Source of all values: a machine-learned model estimating the named method's output, not calculations or measurements. Some random noise has been added.

The ML-predicted hybrid DFT (HSE06) prediction for the complex binding energy (energy released on pairing) for neutral defects of a Sc–Sn defect pair (Sc_{i}–Sn_{Ga}) in CuAu-I ordered InGaAs2 (P-4m2, an ordered alloy) is -0.4 eV.
If ML-predicted hybrid DFT (HSE06) is used for the (Nb_i + Zr_Ge) complex in zinc-blende Si0.5Ge0.5 (F-43m, No. 216, an ordered alloy), the resulting binding energy (positive if they attract) (between neutral defects) is 1.33 eV.
Using ML-predicted DFT (r2SCAN), we find that the bulk-to-interface segregation energy for a single Bi atom replacing Si at the interface of YGa2 (relaxed from COD 1523117) on SiGe (001) (remark: an idealized interface) is about -0.4 eV.
For reference, the ML-predicted DFT (r2SCAN) segregation energy per dopant atom for a single S interstitial at the boundary between Si (110) and a film of LaGe (remark: an idealized interface) is -3.3 eV.
Method: ML-predicted hybrid DFT (HSE06); property: total complex binding energy (summed formation energies of the neutral constituents minus that of the neutral cluster); structure: a vacancy with two Te and one As on neighbouring lattice sites in diamond-cubic Ge (Fd-3m); value: about 6.29 eV.
The short answer is that the ML-predicted hybrid DFT (HSE06) E_bind (neutral defects, > 0 is attractive) for a titanium interstitial defect adjacent to a native tungsten interstitial in tungstenite (tungsten disulfide) (P63/mmc) is 1.23 eV.
[ML-predicted DFT (r2SCAN)] The interfacial dopant segregation energy for the MoSi2 (MoSi2 type)/Ge (001) heterointerface hosting an interstitial Cl atom (remark: an idealized interface) is about -2.55 eV.
Based on ML-predicted r²SCAN+rVV10, the relaxed work of separation (cost per unit area of detaching the film, with the impurity on the more favourable face) for the RuAl (110)/MgAl2O4 (001) stack with 3/4 ML of F between the layers (remark: this method failed a lab check: a work of adhesion's change between two substrates) is estimated at about 0.63 J m-2.
The short answer is that the ML-predicted hybrid DFT (HSE06) trapping energy (energy released when the neutral cluster binds one more neutral interstitial) for the complex formed when an interstitial Pd atom joins a cluster of two B substituted next to a vacancy in diamond-cubic germanium is 3.5 eV.
The ML-predicted hybrid DFT (HSE06) functional places the binding energy (neutral pair from neutral constituents, positive if bound) for Br incorporated on the O sublattice complexed with interstitial H in hexagonal La2O3 at about 0.69 eV.
ML-predicted DFT (r2SCAN) predicts the relaxed work of separation (cost per unit area of detaching the film, with the impurity on the more favourable face) for the In (101)/rock salt-type TaN (110) boundary decorated with B at a coverage of 1.09 ML (remark: not checked against measurements) to be 1.4 J m-2.
With the ML-predicted hybrid DFT (HSE06) functional, the E_bind for neutral pair from neutral constituents (positive means attraction) for Fe on Ge's site next to interstitial Ag in diamond-cubic Ge (Fd-3m) works out to 1.5 eV.
